Machine-learning estimates, not calculations

| crystal | functional | remark | result |
|---|---|---|---|
| Cu (110)/Lu2Ti2O7 (110) interface | ML-predicted r²SCAN+rVV10 | this method failed a lab check: work of separation | ideal work of separation (W_sep) 1.14 J/m² |
| W (110)/GaN (11−20) | ML-predicted r²SCAN+rVV10 | this method failed its lab check | separation work 3.13 J/m² |
| P63/mmc Mg(0001) on Immm Rb2PtS2(011) | ML-predicted r²SCAN+rVV10 | this method failed a lab check: work of separation | ideal work of separation (W_sep) 0.35 J/m² |
| I-4 Cu2ZnSnS4(100) on Fm-3m Cs2TeBr6(100) | ML-predicted r²SCAN+rVV10 | - | ideal work of separation (W_sep) 0.18 J/m² |
| Nb5Te4 (110)/PbS (100) interface | ML-predicted r²SCAN+rVV10 | this method failed a lab check: work of separation | ideal work of separation (W_sep) 0.39 J/m² |
| IrO2 (100)/ThIr5 (0001) interface | ML-predicted r²SCAN+rVV10 | - | ideal work of separation (W_sep) 3.89 J/m² |
| ScAl3 (100)/ThO2 (111) interface | ML-predicted r²SCAN+rVV10 | this method failed a lab check: work of separation | ideal work of separation (W_sep) 1.15 J/m² |
| Mg (0001)/SrHfO3 (001) | ML-predicted r²SCAN+rVV10 | this method failed a lab check: a work of adhesion's change between two substrates | separation work 0.93 J/m² |